# Properties predicted by machine learning for possibly hypothetical materials

We ran ML-r2SCAN meta-GGA on Ba2BO4 (I4/mmm) and found that its interband ε2 (2 eV) is 0.606.

When Ir$_2$La$_6$Pt (No. 162) is calculated with ML-r2SCAN meta-GGA, the interband ε2 (2 eV) is 9.8.

We ran ML-r2SCAN meta-GGA on Mg2RhPd6 (P-3m1) and found that its interband ε2 (2 eV) is 18.0.

We ran ML-r2SCAN meta-GGA on ordered In$_{1.2}$Ga$_{0.8}$Sb$_5$ (No. 225) and found that its interband ε2 (2 eV) is 29.2.

When Ga$_4$La$_3$Pt$_4$ (No. 71) is calculated with ML-r2SCAN meta-GGA, the interband ε2 (2 eV) is 13.5.

When Au$_5$Cu$_3$ (No. 69) is calculated with ML-r2SCAN meta-GGA, the interband ε2 (2 eV) is 5.89.

When As$_4$Ba$_6$Hf$_3$Pt$_2$ (No. 156) is calculated with ML-r2SCAN+rVV10, the interband ε2 (2 eV) is 6.8.

When Au$_3$Cu$_3$ScY$_6$ (No. 38) is calculated with ML-r2SCAN meta-GGA, the interband ε2 (2 eV) is 12.4.

When Pd$_5$Si$_2$ (No. 63) is calculated with ML-r2SCAN meta-GGA, the interband ε2 (2 eV) is 16.7.

We ran ML-r2SCAN meta-GGA on Co$_3$PdSc$_2$Sn$_4$ (No. 115) and found that its interband ε2 (2 eV) is 16.4.

We ran ML-r2SCAN meta-GGA on CHo3Si (Pm-3m) and found that its interband ε2 (2 eV) is 17.9.

When Hf$_3$N$_2$NbSn (No. 63) is calculated with ML-r2SCAN meta-GGA, the interband ε2 (2 eV) is 18.9.

We ran ML-r2SCAN meta-GGA on AsSY$_2$ (No. 160) and found that its interband ε2 (2 eV) is 5.34.

When Cu$_3$MoPtTi$_8$W (No. 38) is calculated with ML-r2SCAN meta-GGA, the interband ε2 (2 eV) is 25.3.

When HfMoZr (No. 74) is calculated with ML-r2SCAN meta-GGA, the interband ε2 (2 eV) is 29.8.

When AuHfO (No. 139) is calculated with ML-r2SCAN meta-GGA, the interband ε2 (2 eV) is 6.7.

When CaCuZn (Imm2) is calculated with ML-r2SCAN meta-GGA, the interband ε2 (2 eV) is 15.4.

We ran ML-r2SCAN meta-GGA on FeCu9Ge2 (P4/mmm) and found that its interband ε2 (2 eV) is 15.1.

We ran ML-r2SCAN meta-GGA on CFe$_4$Sc$_8$Sn$_3$ (No. 166) and found that its interband ε2 (2 eV) is 16.4.

When Ga$_{13}$In$_3$Mg$_4$NiTh$_{15}$ (No. 6) is calculated with ML-r2SCAN meta-GGA, the interband ε2 (2 eV) is 28.5.

When Ca$_2$Ge$_2$Ir$_2$Mg$_5$PdZn (No. 143) is calculated with ML-r2SCAN meta-GGA, the interband ε2 (2 eV) is 14.8.

We ran ML-r2SCAN+rVV10 on Ru$_5$Te$_6$ (No. 12) and found that its interband ε2 (2 eV) is 19.4.

When As$_3$La$_8$NS$_3$ (No. 166) is calculated with ML-r2SCAN+rVV10, the interband ε2 (2 eV) is 2.84.

When IrPdPt2 (P4/mmm) is calculated with ML-r2SCAN meta-GGA, the interband ε2 (2 eV) is 24.2.

We ran ML-r2SCAN meta-GGA on IPd2Sr6 (P-31m) and found that its interband ε2 (2 eV) is 6.69.

When LaNi$_2$Rh$_4$ (No. 139) is calculated with ML-r2SCAN meta-GGA, the interband ε2 (2 eV) is 25.0.

When CHfSnTi (No. 186) is calculated with ML-r2SCAN meta-GGA, the interband ε2 (2 eV) is 16.4.

When GaNiPd$_6$ (No. 97) is calculated with ML-r2SCAN meta-GGA, the interband ε2 (2 eV) is 20.3.

We ran ML-r2SCAN meta-GGA on Cu$_6$EuMg (No. 38) and found that its interband ε2 (2 eV) is 10.2.

We ran ML-r2SCAN meta-GGA on AgBiIr (No. 164) and found that its interband ε2 (2 eV) is 19.9.

We ran ML-r2SCAN meta-GGA on AgGa$_4$IrPd$_2$ (No. 38) and found that its interband ε2 (2 eV) is 15.8.

We ran ML-r2SCAN meta-GGA on Al$_4$CNi$_{12}$ (No. 123) and found that its interband ε2 (2 eV) is 20.7.